# Estimates from a network trained on simulations for known or invented materials (not simulated directly)

Compound, Symmetry, Case, Theory, Remark, Donor ionization energy (+/0) [eV]
As1 Ga4 Sb3, P-43m, silicon incorporated on the gallium sublattice, ML-r2SCAN+rVV10 with HSE06 band edges, further charges may be stable, 0.0
GeHfO4, P3121, Sb on Ge's site, ML-HSE06, further charges may be stable, 2.4
Ca1 Cr1 O6 Sr2, P21/c, arsenic incorporated on the chromium sublattice, ML-r2SCAN with HSE06 band edges, further charges may be stable, 1.0
Ag2 O11 V4, C2/m, yttrium incorporated on the silver sublattice, ML-r2SCAN with HSE06 band edges, further charges may be stable, 0.1
Be2 Se3 Zn1, Cc, antisite selenium on the zinc sublattice, ML-HSE06, further charges may be stable, 2.8
CdSiP2 chalcopyrite, -, arsenic incorporated on the silicon sublattice, ML-HSE06, further charges may be stable, 0.5
Ag1 Ba1 Cl1 Te1, P4/nmm, chlorine monovacancy, ML-DD-RSH-CAM, further charges may be stable, 1.0
Na2 S6 Si2 Zn1, P-1, antisite silicon on the sodium sublattice, ML-r2SCAN with HSE06 band edges, further charges may be stable, 1.9
Cr2 Mg1 Se6 Sn1, R3, antisite selenium on the magnesium sublattice, ML-HSE06, further charges may be stable, 0.6
S2 Sb2 Te1, Cm, antisite tellurium on the antimony sublattice, ML-HSE06, further charges may be stable, 0.1
F1 O12 Sr5 V3, P63/m, samarium incorporated on the strontium sublattice, ML-HSE06, further charges may be stable; 4f levels left out, 1.0
ErMoO4F, P21/c, interstitial H, ML-HSE06, further charges may be stable; 4f levels left out, 1.5
Si2(ZrN2)N2, Aea2, Si vacancy, ML-HSE06, further charges may be stable, 2.2
Mg1 P2 Sn1, I-42d, antisite phosphorus on the tin sublattice, ML-r2SCAN+rVV10 with HSE06 band edges, further charges may be stable, 0.5
O5 P2, P212121, oxygen monovacancy, ML-DD-RSH-CAM, further charges may be stable, 5.5
Hf1 Mg1 N2, I41/amd, aluminum incorporated on the magnesium sublattice, ML-r2SCAN with HSE06 band edges, further charges may be stable, 0.0
Nb3 O24 Sc11, P1, chlorine incorporated on the oxygen sublattice, ML-DD-RSH-CAM, further charges may be stable, 1.2
Cd2ZnO3, Imm2, Cl on O's site, ML-r2SCAN with HSE06 band edges, further charges may be stable, 0.0
Ag1 O2 Y1, Pna21, silicon incorporated on the yttrium sublattice, ML-r2SCAN with HSE06 band edges, further charges may be stable, 0.2
Al2 Ca4 O11 Si2, C2, nitrogen incorporated on the oxygen sublattice, ML-HSE06, further charges may be stable, 5.8
Cd1 Cu1 Fe1 Se3, Cm, germanium incorporated on the iron sublattice, ML-r2SCAN with HSE06 band edges, further charges may be stable, 0.3
Li2 Mo1 S4, P-42m, niobium incorporated on the lithium sublattice, ML-HSE06, further charges may be stable, 1.1
As4 Hg1 In4 Se1, R3m, fluorine incorporated on the selenium sublattice, ML-r2SCAN+rVV10 with HSE06 band edges, further charges may be stable, 0.0
O25 Ta9 V1, I-4, nitrogen incorporated on the oxygen sublattice, ML-HSE06, further charges may be stable, 2.8